# ML estimates

When the In0.0625Al0.125Ga0.8125N/Al0.9375Ga0.0625N heterojunction on a (0001) GaN substrate is calculated with ML-HSE06 + SOC (remark: this method failed a lab check), the CBM of the second layer relative to the first layer is 1.3 eV.

When (Sc,W)Ox-inserted amorphous SiO2/HfO2 (inserted cations: 50% Sc, 50% W) is calculated with ML-DFT (r2SCAN) (remark: a learned potential made the glass; this method failed a lab check; the HfO2 is largely crystalline), the ΔVT is -0.14 V.

We ran ML-DD-RSH-CAM on Ti on the Al site in Al2Ge2O7 (C2/c) (remark: further charges may be stable) and found that its (-1/0) acceptor level above the valence band is 7.0 eV.

We ran ML-DFT (r2SCAN) on Cs3ZnInSn3 (P21/m) and found that its B0 is 12 GPa.

When the (111) surface plane of Y2Hf2O7 (Fd-3m) is calculated with ML-DFT (r2SCAN), the IP is 6.1 eV.

When Co0.6Hf0.32Fe0.08 glass is calculated with ML-DFT (r2SCAN) (remark: a learned potential made the glass), the mass density (ρ) is 11.5 g/cc.

We ran ML-DFT (r2SCAN) on InAlAs2(001) contacted by VRh and found that its specific interface energy γi is 0.5 J/m².

We ran ML-r2SCAN+U on CoBPO4(OLi)2 (P3121) and found that its estimated band-gap energy is 3.8 eV.

We ran ML-r2SCAN+rVV10 on Sr2InTe3Pd2 (R3m) and found that its ωp is 2.5 eV.

When the (111) surface of W31Ag (Fm-3m) is calculated with ML-DFT (r2SCAN), the surface energy is 3.6 J/m².

When amorphous Al0.76Si0.11Ta0.07Ga0.06Ox is calculated with ML-r2SCAN with HSE06's shift (remark: a learned potential made the glass; this method failed a lab check), the estimated Tauc-plot optical bandgap is 5.4 eV.

When Zr8GePd2Ru5 (Imm2) is calculated with ML-DFT (r2SCAN), the estimated band-gap energy is 0.0 eV.

We ran ML-r2SCAN+rVV10 on a W2C(010)/NdBO3(011) junction (remark: this method failed a lab check) and found that its ideal work of separation is 1.6 J/m².

We ran ML-RPBE on the (110) surface plane of Nb5VW2 (I4/mmm) and found that its *OH adsorption energy ΔE from RPBE is -1.6 eV.

We ran ML-DFT (r2SCAN) on LiGaS3 (Pnma) and found that its hole effective mass mh* is 1.3 m_e.

When NaAuCl4·2H2O (Pnma) is calculated with ML-r2SCAN+rVV10, the hole effective mass mh* is 3 m_e.

When Li8Cu3ZnSn4 (C2) is calculated with ML-r2SCAN+rVV10, the modulus of elasticity in shear is 39 GPa.

We ran ML-DFT (r2SCAN) on TiAs2O7 (Pnnm) and found that its formation energy from the elements is -1.9 eV per atom.

When the GaAs/In0.375Al0.625P heterojunction on a (001) GaAs0.875P0.125 substrate is calculated with ML-HSE06 + SOC (remark: this method failed a lab check), the CBM of the second layer relative to the first layer is 0.0 eV.

When Rb2OsCCl4F4 (C2/m) is calculated with ML-hybrid DFT (HSE06), the estimated band-gap energy is 2.8 eV.

We ran ML-DFT (r2SCAN) on ErNiN4 (Pbam) (remark: 4f levels left out) and found that its estimated band-gap energy is 0.0 eV.

We ran ML-DD-RSH-CAM on Ge on the P site in P4N4Br8 (P4_2/n) (remark: further charges may be stable) and found that its (0/+1) donor level above the valence band is 1.5 eV.

We ran ML-DFT (r2SCAN) on BaRhPdO6 (P312) and found that its B0 is 96 GPa.

We ran ML-r2SCAN+D3 on amorphous Ge10Sc11Ga4Se48Te27 (remark: a learned potential made the glass) and found that its ΔEf is -0.3 eV per atom.